Learned estimates of DFT results for possibly hypothetical materials:

Calculations on the Ni (111)/SrF2 (110) interface with ML-r2SCAN+rVV10 (remark: this method failed a lab check) yield an ideal work of separation of 0.54 J m-2.